# ML estimates for known or invented materials (not calculations)

LaAsZn (P21/m)
functional: ML-r2SCAN+rVV10
absorption of a small sphere in water (700 to 1350 nm): 4.4 μm²/μm³